Rough figures, taken from calculations and perturbed at random.

Estimated (0/+) level's depth below the conduction band minimum for the C self-interstitial adjacent to a substitutional Sn impurity in carbon (Fd-3m) (remark: Sn_C–C_i(+1) may not be converged; Sn_C–C_i(0) may not be converged) (approximate hybrid DFT (HSE06)): about 4.54 eV.
We report the approximate hybrid DFT (HSE06) (−/+) level's depth below the conduction band minimum for interstitial H adjacent to a missing Zn atom in zinc-blende ZnS (remark: the host may rearrange around v_Zn–H_i(+1)) as about 2.50 eV.
Based on approximate hybrid DFT (HSE06), the (3+/4+) level's depth below the conduction band minimum for a N-on-O substitution adjacent to a Mg-on-Al substitution in rhombohedral LAO is estimated at 4.57 eV.
Modelling vacancy-mediated vanadium diffusion on the Mo sublattice in molybdenum with approximate DFT (r2SCAN), one finds that the vacancy formation energy E_f is about 3.7 eV.
Result for the Cu Σ19(331) GB with S substituting for Cu at the open site in the 2× supercell, approximate r2SCAN (Ansatz, on a learned potential's structure, mesh ang: 32) level, ΔE_seg per defect: about -0.70 eV.
As for BiOCl on ZrNCl, the conduction-band edge of BiOCl above that of ZrNCl with approximate r2SCAN+rVV10 with HSE06 band edges comes out at about 0.21 eV.
The approximate DFT (r2SCAN) number for the GB segregation energy at the energetically preferred site of the W host with N solute at T = 400 K is -3.62 eV.
The predicted vacancy–solute binding energy (positive values indicate attraction) for Ge migration by the vacancy mechanism in Pt (Fm-3m, fcc, on Pt's site, paired with a vacancy of Pt), using approximate DFT (r2SCAN), is about 0.18 eV.
Approximate hybrid DFT (HSE06) | interstitial F adjacent to a P-on-Si substitution in 4H-silicon carbide | pair binding energy (P_Si^{•} + F_i′ -> (P_Si–F_i)^{×}, positive means attraction) | about 0.4 eV
Approximate DFT (r2SCAN) puts the metastable (+/2+) level relative to the valence band maximum for a Ge-on-Al substitution adjacent to a Ge-on-Al substitution in aluminum nitride at 3.71 eV.
The segregation energy E_seg from the GaN interior for the O-on-N substitutional defect at the interface of AlN on (0001)-oriented GaN (2.85×10¹⁴ per cm²), according to approximate DFT (r2SCAN), is about 0.1 eV.
For Na on Mg's site next to Sc on Mg's site in MgO (Fm-3m) (remark: at or just beyond a band edge in HSE06), we find the approximate DFT (r2SCAN) (−/0) level relative to the valence band maximum to be 6.23 eV.
For a system consisting of HfB2 in contact with ZnO(10-10) (remark: this method failed its lab check), the approximate r2SCAN with HSE06 band edges n-type Schottky barrier is 0.10 eV.
Going by approximate DFT (r2SCAN), the impurity energy at the interface relative to the Si interior for P in place of Ge or Si at the interface of Si0.5Ge0.5 on Si(111) (1.95×10¹⁴ per cm²) (remark: the alloy is an ordered stand-in) should be -0.07 eV.
The n-type Schottky barrier obtained with approximate r2SCAN with HSE06 band edges for V3Si on Si(111), with segregated Te (remark: this method failed its lab check) is about 0.2 eV.
Result for interstitial H adjacent to a Cl-on-S substitution in 2H-molybdenum disulphide, approximate hybrid DFT (HSE06) level, pair binding energy (neutral pair from neutral constituents, positive means attraction): about 0.47 eV.
For the Em along [0 0 1] for interstitial Na (Na_i) diffusion in hafnia (Pca2_1, polar orthorhombic, singly positive) (remark: 2 of the search's elastic bands or relaxations gave no result, which could hide a lower path), the approximate DFT (r2SCAN) value is 2.69 eV.
The approximate r2SCAN+rVV10 with HSE06 band edges data give the conduction-band edge of MoTe2 above that of MoSe2 for MoTe2 on MoSe2 as -0.2 eV.
